Machine-learning estimates, not calculations

Task: estimate the estimated HSE06 result for a complex of substitutional carbon on the zirconium site and an interstitial chromium atom in HfZrO4 (Pc, monoclinic) (ordered alloy structure) (remark: shallow levels aren't counted).
Answer: transition level above valence band (-2/-3) 4.8 eV

Task: estimate the surrogate HSE06 result for a complex of substitutional calcium on the carbon site and substitutional germanium on the silicon site in 3C-SiC.
Answer: binding energy (positive if they attract) (between neutral defects) 0.37 eV

Task: estimate the estimated HSE06 result for a complex of substitutional beryllium on the hafnium site and substitutional lanthanum on the hafnium site in o-HfO2 (Pca2_1, orthorhombic).
Answer: binding energy (positive if they attract) (Be_Hf(-2) + La_Hf(-1) → Be_Hf–La_Hf(-3)) 0.25 eV

Task: estimate the surrogate HSE06 result for Cd on Ga's site next to F on As's site in zinc-blende GaAs (F-43m).
Answer: binding energy (positive if they attract) (between neutral defects) 1.79 eV

Q: What does ML-predicted HSE06 give for C migration by the vacancy mechanism in ZrO2 (P42/nmc) (tetragonal, on O's site, paired with a vacancy of O, charge +2)?
A: The migration barrier is 2.13 eV.

Q: What does estimated r2SCAN give for carbon diffusing interstitially in rock-salt MgO (q=+2)?
A: The migration barrier is 2.3 eV.

Task: estimate the ML-predicted HSE06 result for a complex of substitutional beryllium on the gallium site and substitutional phosphorus on the oxygen site in monoclinic Ga2O3 (remark: shallow levels aren't counted).
Answer: transition level above valence band (+2/0) 2.5 eV

Q: What does surrogate HSE06 give for cobalt diffusing interstitially in zinc-blende GaSb (q=+1)?
A: The migration barrier is 0.46 eV.